Surrogate-model predictions

At the ML-r²SCAN+rVV10 level, Fm-3m NaH(100) grown on P-3m1 BaMg2Sb2(0001) shows a work of separation per unit area of 0.55 J m-2.

At the ML-r²SCAN+rVV10 level, Im-3m Mo(111) on Fd-3m LaRu2(100) shows a work of separation per unit area of 4.33 J m-2.

At the ML-r²SCAN+rVV10 level, I-42d ZnSnSb2(110) grown on P-4m2 HgCdTe2(100) [zincblende (110)] shows a work of separation per unit area of 0.94 J m-2.

According to ML-r²SCAN+rVV10, Sb(0001) on top of Si-terminated La2SiO5(010) (remark: this method failed a lab check: a work of adhesion's change between two substrates) has an interface separation energy of 0.32 J m-2.

At the ML-r²SCAN+rVV10 level, Cmcm TaB(010) on Pm-3m NiAl(110) shows a work of separation per unit area of 4.34 J m-2.

At the ML-r²SCAN+rVV10 level, P4/mbm Hf3Si2(100) grown on P63/m Nb3Te4(10-10) shows a work of separation per unit area of 2.38 J m-2.

According to ML-r²SCAN+rVV10, Fm-3m Al(100) grown on I4/mcm Ta2B(101) has a work of separation per unit area of 4.12 J m-2.

According to ML-r²SCAN+rVV10, R32 Ni3Se2(11-20) on P-4m2 AlGaAs2(001) [zincblende (100)] (remark: this method failed a lab check: work of separation) has a work of separation per unit area of 2.04 J m-2.